Neural-network predictions for known or invented materials

amorphous Sn51Ga32Zn17 oxide by ML-r2SCAN (remark: a learned potential made the glass) -> total dielectric constant (electronic + ionic) 13.8
amorphous Hf₀.₉₃Sc₀.₀₇O₀.₇₈₆N₀.₇₈₆ by ML-r2SCAN (remark: a learned potential made the glass) -> total dielectric constant (electronic + ionic) 25.0
amorphous Si58Zr24Ni18 oxide by ML-r2SCAN (remark: a learned potential made the glass) -> total dielectric constant (electronic + ionic) 7.6
amorphous As₁₂Sb₁₄Se₄₄S₃₀ by ML-r2SCAN (remark: a learned potential made the glass) -> total dielectric constant (electronic + ionic) 12.8
amorphous Hf66Ba24B10 oxynitride with 49% N by ML-r2SCAN (remark: a learned potential made the glass) -> total dielectric constant (electronic + ionic) 18.4
amorphous Ba58Co42 oxynitride with 5% N by ML-r2SCAN (remark: a learned potential made the glass) -> total dielectric constant (electronic + ionic) 14.6
amorphous (Ta₂O₅)₀.₆(B₂O₃)₀.₄ by ML-r2SCAN (remark: a learned potential made the glass) -> total dielectric constant (electronic + ionic) 12.3
amorphous Ge₆₁Te₁₀Se₂₉ by ML-r2SCAN (remark: a learned potential made the glass) -> total dielectric constant (electronic + ionic) 23.3
amorphous Nb₅₀Te₃₄S₁₆ by ML-r2SCAN (remark: a learned potential made the glass) -> total dielectric constant (electronic + ionic) 19.7
amorphous BO₁.₂₀₆N₀.₁₉₆ by ML-r2SCAN (remark: a learned potential made the glass) -> total dielectric constant (electronic + ionic) 3.84
amorphous Si73Ta18C9 oxynitride with 8% N by ML-r2SCAN (remark: a learned potential made the glass) -> total dielectric constant (electronic + ionic) 5.68
amorphous (Ta₂O₅)₀.₇₅(Nb₂O₅)₀.₂₅ by ML-r2SCAN (remark: a learned potential made the glass) -> total dielectric constant (electronic + ionic) 20.5
amorphous Si₆₀C₃₁H₉ (at.%, ρ = 2.535 g/cm³) by ML-r2SCAN (remark: a learned potential made the glass) -> total dielectric constant (electronic + ionic) 14.7
amorphous (ZnO)₀.₃₄(WO₃)₀.₃₂(GeO₂)₀.₂₄(SiO₂)₀.₁ by ML-r2SCAN (remark: a learned potential made the glass) -> total dielectric constant (electronic + ionic) 9.0
amorphous (Al₂O₃)₀.₈₅(P₂O₅)₀.₁₅ by ML-r2SCAN (remark: a learned potential made the glass) -> total dielectric constant (electronic + ionic) 7.37
amorphous Hf75Ta16Fe9 oxide by ML-r2SCAN (remark: a learned potential made the glass) -> total dielectric constant (electronic + ionic) 19.1